Properties predicted by machine learning:

tetragonal AlIr3 in I4/mmm, no. 139 / ML-r²SCAN / interband part of Im ε(ω) at a photon energy of 3 eV 23
tetragonal Si17Ag12Te12Os6 in I4/mmm, no. 139 / ML-r²SCAN / interband part of Im ε(ω) at a photon energy of 3 eV 15
orthorhombic K6Nb5Fe in Immm, no. 71 / ML-r²SCAN / interband part of Im ε(ω) at a photon energy of 3 eV 8
triclinic Zn5Ga5Ir2Pt4 in P-1, no. 2 / ML-r²SCAN / interband part of Im ε(ω) at a photon energy of 3 eV 12
hexagonal ZrAuNi in P63/mmc, no. 194 / ML-r²SCAN / interband part of Im ε(ω) at a photon energy of 3 eV 16
trigonal Hf5Mn35Fe32Ni8 in P3m1, no. 156 / ML-r²SCAN / interband part of Im ε(ω) at a photon energy of 3 eV 17
tetragonal InSbTe in P4/nmm, no. 129 / ML-r²SCAN+rVV10 / interband part of Im ε(ω) at a photon energy of 3 eV 15
Al3ZnGa3 in C2/m / ML-r²SCAN / interband part of Im ε(ω) at a photon energy of 3 eV 10
Na2GaN in Pnma / ML-r²SCAN+rVV10 / interband part of Im ε(ω) at a photon energy of 3 eV 4.2
tetragonal CaCoC in P42/mmc, no. 131 / ML-r²SCAN / interband part of Im ε(ω) at a photon energy of 3 eV 8
orthorhombic RuIrZnGa in Pmmm, no. 47 / ML-r²SCAN / interband part of Im ε(ω) at a photon energy of 3 eV 13
orthorhombic Y2MgRh2 in Immm, no. 71 / ML-r²SCAN / interband part of Im ε(ω) at a photon energy of 3 eV 14
orthorhombic TaB5Mo6 in Immm, no. 71 / ML-r²SCAN / interband part of Im ε(ω) at a photon energy of 3 eV 17
rhombohedral Sr2PdTlO6 in R3m, no. 160 / ML-r²SCAN / interband part of Im ε(ω) at a photon energy of 3 eV 4.3
Pd12GaGe3 in P4/mmm / ML-r²SCAN / interband part of Im ε(ω) at a photon energy of 3 eV 15
tetragonal ordered Ba0.75Sr0.0625Ca0.1875 in P4/mmm, no. 123 / ML-r²SCAN / interband part of Im ε(ω) at a photon energy of 3 eV 3.1
NiSc3 in Pmmn / ML-r²SCAN / interband part of Im ε(ω) at a photon energy of 3 eV 13
tetragonal Ca6Ti3Ga4Si9Sn8 in P-4m2, no. 115 / ML-r²SCAN / interband part of Im ε(ω) at a photon energy of 3 eV 20
hexagonal Hf2Mn3Si in P63/mmc, no. 194 / ML-r²SCAN / interband part of Im ε(ω) at a photon energy of 3 eV 16
rhombohedral Ca4LaY3S8 in R-3m, no. 166 / ML-r²SCAN+rVV10 / interband part of Im ε(ω) at a photon energy of 3 eV 0.51
tetragonal La2PtGa10 in I4/mmm, no. 139 / ML-r²SCAN / interband part of Im ε(ω) at a photon energy of 3 eV 19
MgTiRhHf in F-43m / ML-r²SCAN / interband part of Im ε(ω) at a photon energy of 3 eV 14
Ba3Re4Ge4 in Immm / ML-r²SCAN / interband part of Im ε(ω) at a photon energy of 3 eV 15
Be2AlNi2 in P4/mbm / ML-r²SCAN / interband part of Im ε(ω) at a photon energy of 3 eV 12